Properties predicted by machine learning for real and hypothetical materials (not calculations).

We ran ML-r²SCAN on VWRu₄AuGe (P3̄, no. 147) and found that its compression modulus is 264 GPa.
We ran ML-r2SCAN+U on Mn3TeO8 (Cmc21) and found that its compression modulus is 139 GPa.
We ran ML-r2SCAN+rVV10 on GeB₂O₅ (P1, no. 1) and found that its compression modulus is 27.3 GPa.
We ran ML-r²SCAN on Dy₂TcGeO₇ (P2₁/m, no. 11) and found that its compression modulus is 190 GPa.
We ran ML-r²SCAN on Ir₃ZnHo₂ (P3̄m1, no. 164) and found that its compression modulus is 171 GPa.
We ran ML-r²SCAN on Co₃Ni₂₀B₆ (Fm3̄m, no. 225) and found that its compression modulus is 241 GPa.
We ran ML-r2SCAN+rVV10 on ordered Al₀.₈₇₅Ga₀.₁₂₅Sb (F4̄3m, no. 216) and found that its compression modulus is 57 GPa.
When EuLa₂Te₄ (Pnma, no. 62) is calculated with ML-r²SCAN, the compression modulus is 38.0 GPa.
We ran ML-r²SCAN on Fe4TiSi (P4/mmm) and found that its compression modulus is 167 GPa.
When Mo₄Te₃Se₂S₃ (R3, no. 146) is calculated with ML-r2SCAN+rVV10, the compression modulus is 46.2 GPa.
We ran ML-r2SCAN+rVV10 on La2CN (Cmcm) and found that its compression modulus is 103 GPa.
When BeZnPN₃ (Pm, no. 6) is calculated with ML-r²SCAN, the compression modulus is 213 GPa.
We ran ML-r2SCAN+rVV10 on RbCd2Br5 (Cmcm) and found that its compression modulus is 22.5 GPa.
When Li₃CaGa₂ (C2/m, no. 12) is calculated with ML-GGA-PBEsol, the compression modulus is 30.5 GPa.
When CdCl₂·2H₂O (C2/m, no. 12) is calculated with ML-r2SCAN+rVV10, the compression modulus is 25.0 GPa.
We ran ML-r²SCAN on Sc₄Rh₂AsGa (R3̄m, no. 166) and found that its compression modulus is 118 GPa.